Machine-learning estimates for materials that may not exist.

When InPaO3 (Pm-3m) is calculated with ML-hybrid DFT (HSE06), the predicted electronic band gap is 3.07 eV.

We ran ML-r²SCAN+rVV10 on InLiTe₄Zn₂ (I4̄2m) and found that its ΔE_f is -0.63 eV/atom.

We ran ML-DFT (r2SCAN) on SrZrB2S6 (R-3) (at 300 K) and found that its lattice thermal conductivity κ_l in the absence of isotopic disorder is 2.04 W/(m·K).

We ran ML-r²SCAN+rVV10 on Ca₈Sb₆Sr (P2₁) and found that its mean linear CTE at room temperature is 13.8 ppm/°C.

When migration of the Be vacancy in BeP₂ (P4₃2₁2) (ion charge: 2, path: the easiest) is calculated with ML-r²SCAN on a learned potential's paths, the migration energy barrier is 2.06 eV.

When YCuSb2 (P4/nmm) is calculated with ML-DFT (r2SCAN), the predicted electronic band gap is 0.00 eV.

When Ta4BeGa (P4/mcc) is calculated with ML-DFT (r2SCAN), the Drude plasma frequency is 3.71 eV.

When the (010) face of GeO₈P₂Pb (C2/c) (from the bulk band edges) is calculated with ML-hybrid DFT (HSE06), the ionisation energy is 8.92 eV.